Values estimated by a neural network (not calculations).

We ran ML-r²SCAN on cubic Ca2PdRh (Fm-3m, cubic) and found that its volume-normalized absorption cross section of a small nanosphere in water (400–700 nm) is 34 μm²/μm³.

We ran ML-r²SCAN on monoclinic Sr4Y6Zn9As4Pd3 (Cm, monoclinic) and found that its volume-normalized absorption cross section of a small nanosphere in water (400–700 nm) is 18 μm²/μm³.

When hexagonal Ti4GaPC2 (P-6m2, hexagonal) is calculated with ML-r²SCAN, the volume-normalized absorption cross section of a small nanosphere in water (400–700 nm) is 13 μm²/μm³.

We ran ML-r²SCAN on hexagonal HfRuIn (P-62m, hexagonal) and found that its volume-normalized absorption cross section of a small nanosphere in water (400–700 nm) is 9 μm²/μm³.

When TiMg6Ga4 (P-6m2) is calculated with ML-r²SCAN, the volume-normalized absorption cross section of a small nanosphere in water (400–700 nm) is 10 μm²/μm³.

We ran ML-r²SCAN on monoclinic ScGeZn11 (C2/m, monoclinic) and found that its volume-normalized absorption cross section of a small nanosphere in water (400–700 nm) is 7.8 μm²/μm³.

When hexagonal RaTl3Cu6 (P6_3/mcm, hexagonal) is calculated with ML-r²SCAN, the volume-normalized absorption cross section of a small nanosphere in water (400–700 nm) is 19 μm²/μm³.

We ran ML-r2SCAN+rVV10 on monoclinic NiAg2Sn4Te8Rh (C2, monoclinic) and found that its volume-normalized absorption cross section of a small nanosphere in water (400–700 nm) is 12 μm²/μm³.

We ran ML-r²SCAN on tetragonal BaCa2 (I4/mmm, tetragonal) and found that its volume-normalized absorption cross section of a small nanosphere in water (400–700 nm) is 63 μm²/μm³.

We ran ML-r²SCAN on cubic PdZn3 (Pm-3m, cubic) and found that its volume-normalized absorption cross section of a small nanosphere in water (400–700 nm) is 23 μm²/μm³.

We ran ML-r2SCAN+rVV10 on Ba2Ni4Bi3Se (P-4m2) and found that its volume-normalized absorption cross section of a small nanosphere in water (400–700 nm) is 21 μm²/μm³.

When orthorhombic Ag3Au2Zn (Cmmm, orthorhombic) is calculated with ML-r²SCAN, the volume-normalized absorption cross section of a small nanosphere in water (400–700 nm) is 33 μm²/μm³.

We ran ML-r²SCAN on orthorhombic Ga10Cu3P3Au5 (Cmm2, orthorhombic) and found that its volume-normalized absorption cross section of a small nanosphere in water (400–700 nm) is 12 μm²/μm³.

We ran ML-r²SCAN on tetragonal Sr2AuZn4Ga3 (P-4m2, tetragonal) and found that its volume-normalized absorption cross section of a small nanosphere in water (400–700 nm) is 19 μm²/μm³.

When tetragonal TiTaWRu (P4mm, tetragonal) is calculated with ML-r²SCAN, the volume-normalized absorption cross section of a small nanosphere in water (400–700 nm) is 10 μm²/μm³.

When tetragonal SrNiZr2Pt4 (P4/mmm, tetragonal) is calculated with ML-r²SCAN, the volume-normalized absorption cross section of a small nanosphere in water (400–700 nm) is 14 μm²/μm³.

When orthorhombic SrMn3Sn2 (Imma, orthorhombic) is calculated with ML-r²SCAN, the volume-normalized absorption cross section of a small nanosphere in water (400–700 nm) is 15 μm²/μm³.

When tetragonal La5InSe4 (I4/m, tetragonal) is calculated with ML-r²SCAN, the volume-normalized absorption cross section of a small nanosphere in water (400–700 nm) is 27 μm²/μm³.

When tetragonal ordered MgNi2Ge0.5Si1.5 (P-4m2, tetragonal) is calculated with ML-r²SCAN, the volume-normalized absorption cross section of a small nanosphere in water (400–700 nm) is 23 μm²/μm³.

We ran ML-r²SCAN on tetragonal CZrAu4 (P4/mmm, tetragonal) and found that its volume-normalized absorption cross section of a small nanosphere in water (400–700 nm) is 18 μm²/μm³.

When orthorhombic YRh2Al5 (Immm, orthorhombic) is calculated with ML-r²SCAN, the volume-normalized absorption cross section of a small nanosphere in water (400–700 nm) is 18 μm²/μm³.

We ran ML-r²SCAN on hexagonal Pt4Te3As (P-6m2, hexagonal) and found that its volume-normalized absorption cross section of a small nanosphere in water (400–700 nm) is 19 μm²/μm³.

We ran ML-r²SCAN on orthorhombic Sc6Fe5Ga (Immm, orthorhombic) and found that its volume-normalized absorption cross section of a small nanosphere in water (400–700 nm) is 18 μm²/μm³.

When Ca3Rh7O4 (C2/m) is calculated with ML-r²SCAN, the volume-normalized absorption cross section of a small nanosphere in water (400–700 nm) is 21 μm²/μm³.

We ran ML-r²SCAN on SrPtGa4 (Cmcm) and found that its volume-normalized absorption cross section of a small nanosphere in water (400–700 nm) is 16 μm²/μm³.

We ran ML-r²SCAN on Zr4TlInAs4 (P2) and found that its volume-normalized absorption cross section of a small nanosphere in water (400–700 nm) is 13 μm²/μm³.

We ran ML-r²SCAN on tetragonal Sr3Cu8Ag (P4_2, tetragonal) and found that its volume-normalized absorption cross section of a small nanosphere in water (400–700 nm) is 26 μm²/μm³.

We ran ML-r²SCAN on tetragonal MoNi2Pt6 (P4_2/mnm, tetragonal) and found that its volume-normalized absorption cross section of a small nanosphere in water (400–700 nm) is 8.9 μm²/μm³.

We ran ML-r²SCAN on rhombohedral Mg2Rh3Sb2 (R3m, rhombohedral) and found that its volume-normalized absorption cross section of a small nanosphere in water (400–700 nm) is 21 μm²/μm³.

When tetragonal Sc9Co5Pt4 (P4/mmm, tetragonal) is calculated with ML-r²SCAN, the volume-normalized absorption cross section of a small nanosphere in water (400–700 nm) is 16 μm²/μm³.

When monoclinic Ta21V21Mo3Pt16Rh3 (Cm, monoclinic) is calculated with ML-r²SCAN, the volume-normalized absorption cross section of a small nanosphere in water (400–700 nm) is 11 μm²/μm³.

When rhombohedral Nb3N2 (R-3c, rhombohedral) is calculated with ML-r²SCAN, the volume-normalized absorption cross section of a small nanosphere in water (400–700 nm) is 12 μm²/μm³.